Estimates, from a fitted model

Key facts about Cu$_{2}$IF$_{3}$
• ML-estimated melting point: 730 K